Estimated by a model fitted to DFT

With ML-estimated r2SCAN+rVV10, we obtain for a BAs(110) (F-43m)/ZnCr2O4(110) (Fd-3m) junction a work of interfacial separation of 2 J/m^2.

With ML-estimated r2SCAN+rVV10, we obtain for Pmn21 Cu2CdSiS4(010) on P-3m1 CaZn2As2(10-11) a work of interfacial separation of 0.5 J/m^2.

Calculations on a LaMg3(100) (Fm-3m)/Nb(110) (Im-3m) junction with ML-estimated r2SCAN+rVV10 yield a work of interfacial separation of 2.3 J/m^2.

Calculations on a Hf2Ge(211) (I4/mcm)/V3Ge(100) (Pm-3n) junction with ML-estimated r2SCAN+rVV10 yield a work of interfacial separation of 3.7 J/m^2.